Machine-learning estimates, not calculations

- LaCd(100) (Pm$\bar{3}$m) on AlSb(100) (F$\bar{4}$3m): estimated r²SCAN+rVV10 (remark: this method failed a lab check: work of separation) work of separation per unit area 2.14 J/m^2
- ZrS(001) (P4/nmm) on CoSi$_2$(110) (Fm$\bar{3}$m): estimated r²SCAN+rVV10 work of separation per unit area 1.89 J/m^2
- TiSi$_2$(001) (Fddd) on CaO(100) (Fm$\bar{3}$m): estimated r²SCAN+rVV10 (remark: this method failed a lab check: work of separation) work of separation per unit area 0.83 J/m^2
- V$_6$Si$_5$(110) (Ibam) on Sb$_2$Te(0001) (P$\bar{3}$m1): estimated r²SCAN+rVV10 work of separation per unit area 1.64 J/m^2
- Zr(0001) (P6$_3$/mmc) on Ti(10$\bar{1}$0) (P6$_3$/mmc): estimated r²SCAN+rVV10 work of separation per unit area 3.87 J/m^2
- Pm-3m FeRh(100) on P6/mmm YGa2(10-11): estimated r²SCAN+rVV10 work of separation per unit area 3.05 J/m^2
- CuTe(001) (Pmmn) on Ti$_2$AlC(0001) (P6$_3$/mmc): estimated r²SCAN+rVV10 work of separation per unit area 2.47 J/m^2
- HoN(100) (Fm$\bar{3}$m) on ZrO$_2$(110) (P2$_1$/c): estimated r²SCAN+rVV10 work of separation per unit area 1.39 J/m^2
- thortveitite-type Sc$_2$Si$_2$O$_7$(110)/TiAl(101) interface: estimated r²SCAN+rVV10 (remark: this method failed a lab check: a work of adhesion's change between two substrates) interface separation energy 1.31 J/m^2
- P63/mmc Cd(0001) on P3121 BaZnO2(10-10): estimated r²SCAN+rVV10 (remark: this method failed a lab check: work of separation) work of separation per unit area 0.79 J/m^2
- CdCN$_2$(01$\bar{1}$2) (R$\bar{3}$m) on CaSb$_2$O$_6$(10$\bar{1}$2) (P$\bar{3}$1m): estimated r²SCAN+rVV10 work of separation per unit area 0.92 J/m^2
- PtGe$_2$(101) (Pnnm) on ErAs(100) (Fm$\bar{3}$m): estimated r²SCAN+rVV10 work of separation per unit area 1.45 J/m^2
- Co$_2$MnSn(111) (Fm$\bar{3}$m) on Mg$_2$Sn(111) (Fm$\bar{3}$m): estimated r²SCAN+rVV10 (remark: this method failed a lab check: work of separation) work of separation per unit area 2.35 J/m^2
- Pt3Sn(111) on CaO(110) (rock salt structure): estimated r²SCAN+rVV10 (remark: this method failed a lab check: a work of adhesion's change between two substrates) interface separation energy 1.88 J/m^2
- NbRh$_3$(111) (Pm$\bar{3}$m) on La$_4$Ti$_3$O$_{12}$(01$\bar{1}$2) (R$\bar{3}$): estimated r²SCAN+rVV10 (remark: this method failed a lab check: work of separation) work of separation per unit area 1.96 J/m^2
- TiSe(10$\bar{1}$0) (P6$_3$/mmc) on AuSn(10$\bar{1}$1) (P6$_3$/mmc): estimated r²SCAN+rVV10 work of separation per unit area 1.1 J/m^2
- P63/mmc Zr(10-11) on R-3 SbI3(10-11): estimated r²SCAN+rVV10 (remark: this method failed a lab check: work of separation) work of separation per unit area 2.74 J/m^2
- YSi$_2$(11$\bar{2}$0) (P6/mmm) on NbSe$_2$(0001) (P6$_3$/mmc): estimated r²SCAN+rVV10 work of separation per unit area 0.87 J/m^2
- B-terminated aluminium diboride-type AlB$_2$(0001)/Pt$_3$Sn(111) interface: estimated r²SCAN+rVV10 (remark: this method has passed no lab check, and failed one on pairs that react) interface separation energy 2.27 J/m^2
- I-42d AgGaTe2(110) on P-62m NaO(10-10): estimated r²SCAN+rVV10 work of separation per unit area 0.99 J/m^2
- rock salt-type TiC(001)/Al(001) interface: estimated r²SCAN+rVV10 (remark: this method has passed no lab check, and failed one on pairs that react) interface separation energy 1.97 J/m^2
- Pm-3m Na3OCl(100) on Fm-3m LiI(100): estimated r²SCAN+rVV10 work of separation per unit area 1.1 J/m^2
- Ba$_3$SnO(111) (Pm$\bar{3}$m) on Mg$_2$Si(111) (Fm$\bar{3}$m): estimated r²SCAN+rVV10 (remark: this method failed a lab check: work of separation) work of separation per unit area 1.35 J/m^2
- WB(112) (I4$_1$/amd) on MoTe$_2$(001) (P2$_1$/m): estimated r²SCAN+rVV10 work of separation per unit area 1.02 J/m^2
- RbO(011) (Immm) on B$_6$P(10$\bar{1}$1) (R$\bar{3}$m): estimated r²SCAN+rVV10 work of separation per unit area 0.56 J/m^2
- R-3m SrCN2(01-12) on P4/nmm AgLaOS(001): estimated r²SCAN+rVV10 work of separation per unit area 0.8 J/m^2
- GeTe(111) (Fm$\bar{3}$m) on MoSe$_2$(0001) (P6$_3$/mmc): estimated r²SCAN+rVV10 work of separation per unit area 0.3 J/m^2
- NaBr(110) (Fm$\bar{3}$m) on Sb$_2$Se$_3$(100) (Pnma): estimated r²SCAN+rVV10 work of separation per unit area 0.24 J/m^2
- Ag$_3$PS$_4$(010) (Pmn2$_1$) on RbNdSe$_2$(0001) (R$\bar{3}$m): estimated r²SCAN+rVV10 work of separation per unit area 0.35 J/m^2
- FeB-type TiB(210)/Ce(001) interface: estimated r²SCAN+rVV10 (remark: this method has passed no lab check, and failed one on pairs that react) interface separation energy 3 J/m^2
- Pm-3m NiAl(111) on Fd-3m Bi2Ru2O7(111): estimated r²SCAN+rVV10 work of separation per unit area 3.09 J/m^2
- MgSiAs$_2$(101) (I$\bar{4}$2d) on KZnF$_3$(110) (Pm$\bar{3}$m): estimated r²SCAN+rVV10 work of separation per unit area 0.94 J/m^2